Q: What does ML-HSE06+SOC give for the In0.0625Al0.6875Ga0.25N/InAlN (In content 18.75%) interface, coherently strained to (0001)-oriented AlN (remark: this method failed a lab check)?
A: The electron barrier from the first layer into the second is -0.4 eV.

Task: estimate the ML-HSE06+SOC result for Al0.25Ga0.75Sb/In0.0625Al0.9375As0.5625Sb0.4375 on InAs(001) (remark: this method failed a lab check).
Answer: electron barrier from the first layer into the second -0.1 eV

Task: estimate the ML-HSE06+SOC result for the Al0.9375Ga0.0625As0.9375Sb0.0625/In0.1875Al0.25Ga0.5625As interface, coherently strained to (001)-oriented GaAs (remark: this method failed a lab check).
Answer: electron barrier from the first layer into the second 0.0 eV

Q: What does ML-HSE06+SOC give for the Al0.875Ga0.125As0.5625P0.4375/AlAs interface, coherently strained to (001)-oriented In0.3125Al0.6875P (remark: this method failed a lab check)?
A: The electron barrier from the first layer into the second is 0.1 eV.